Predictions of a model fitted to DFT (not calculations)

Calculations on Co(0001) on top of Ti-terminated Ti2SC(0001) with ML-r²SCAN+rVV10 (remark: this method failed a lab check) yield a work of separation of 4.74 J/m^2. Calculations on B48Si34N18 glass (2.611 g/cm3) with ML-r²SCAN+rVV10 (remark: a learned potential made the glass) yield an energy of formation of -0.08 eV/atom. Calculations on the a-B0.6Sm0.4O1.5–GaN interface with ML-r²SCAN with hybrid band edges (remark: a learned potential made the glass; this method failed a lab check; 4f levels left out) yield a CBO (insulator minus the semiconductor) of 2.94 eV. With ML-r²SCAN with HSE06 band edges, we obtain for Ni_Sc in NdSc(GaO3)2 (R-3) (remark: further charges may be stable; 4f levels left out) a charge-state transition level (-/0) referenced to the VBM of 1.88 eV. With ML-HSE, we obtain for the (111) surface of ScGa3O6 (Cm) (from the bulk band edges) an ionization energy of 8.01 eV. With ML-r²SCAN+rVV10, we obtain for La2Hf2O5Se2 (I4/mmm) a predicted band-gap energy of 2.41 eV. With ML-r²SCAN+rVV10 with HSE06 band edges, we obtain for Pm-3m VRh3(100) on Fm-3m CaS(100), fit 2 (remark: this method failed a lab check) a Schottky barrier height for electrons of 0.53 eV. With ML-HSE, we obtain for Th2Ti2Zn3Co3Cu (Fmmm) a predicted band-gap energy of 0.00 eV. Calculations on Sn(100) on top of Si-terminated CoSi(111) with ML-r²SCAN+rVV10 (remark: this method failed a lab check) yield a work of separation of 1.97 J/m^2. Calculations on Al0.4375Ga0.5625Sb/In0.1875Al0.8125As0.4375Sb0.5625 on InP(001) with ML-HSE06 with spin–orbit coupling (remark: this method failed a lab check) yield a valence band step from the second layer to the first layer of 0.53 eV. With ML-HSE, we obtain for H_i in MgZrN2 (R-3m) (remark: further charges may be stable) a charge-state transition level (0/+) referenced to the VBM of 2.03 eV. Calculations on In(101) on top of MgWO4(010) with ML-r²SCAN+rVV10 with HSE06 band edges yield a Schottky barrier height for electrons of 0.68 eV. Calculations on monolayer WS2 on Ta2Se with ML-r²SCAN+rVV10 yield an unrelaxed work of adhesion of 0.34 J/m^2. Calculations on Ba2ZnAl4In3O2 (I4/mmm) with ML-r²SCAN yield a shear elastic modulus of 33.4 GPa. Calculations on HfTiMoRh (P4mm) with ML-r²SCAN yield a formation energy from the elements of -0.52 eV/atom. With ML-r²SCAN with HSE06 band edges, we obtain for Th_Hf in K2HfF6 (P-62m) (under the most favorable growth conditions for the defect) (remark: further charges may be stable) a midgap formation energy of 0.23 eV.